ML-r²SCAN+rVV10 predicts that amorphous Co45Bi37Na18 oxide (remark: a learned potential made the glass) has a ρ of 6.83 g/cm^3.
ML-r²SCAN predicts that tungsten-platinum amorphous alloy (69 at.% W and 31 at.% Pt) (remark: a learned potential made the glass) has a ρ of 16.65 g/cm^3.
ML-r²SCAN+rVV10 gives amorphous Cu88Hf12 oxide (remark: a learned potential made the glass) a ρ of 6.46 g/cm^3.
ML-r²SCAN+rVV10 predicts that amorphous Ti35Sn33In25Ga7 oxide (remark: a learned potential made the glass) has a ρ of 5.74 g/cm^3.
ML-r²SCAN+rVV10 predicts that a-Ta-Nb-Si-O (cation ratio Ta:Nb:Si = 40:32:28) (remark: a learned potential made the glass) has a ρ of 4.92 g/cm^3.
ML-r²SCAN+rVV10 predicts that a-Al-Mg-P-O (cation ratio Al:Mg:P = 63:27:10) (remark: a learned potential made the glass) has a ρ of 2.99 g/cm^3.
ML-r²SCAN predicts that amorphous cobalt-boron-phosphorus (59 at.% Co, 17 at.% B and 24 at.% P) (remark: a learned potential made the glass) has a ρ of 7.23 g/cm^3.
ML-r²SCAN gives amorphous Ca72Ti19B4Si5 (remark: a learned potential made the glass) a ρ of 2.05 g/cm^3.
ML-r²SCAN+rVV10 gives a-(Ti0.38Si0.36Hf0.26)O2 (remark: a learned potential made the glass) a ρ of 4.64 g/cm^3.
ML-r²SCAN+rVV10 predicts that amorphous zinc-selenium-sulfur (9 at.% Zn, 86 at.% Se and 5 at.% S) (remark: a learned potential made the glass) has a ρ of 4.20 g/cm^3.
ML-r²SCAN+rVV10 gives amorphous Sb37Ge29S34 (remark: a learned potential made the glass) a ρ of 4.70 g/cm^3.
ML-r²SCAN+rVV10 gives a-Hf28Al8.4O54.1N9.6 (remark: a learned potential made the glass) a ρ of 8.57 g/cm^3.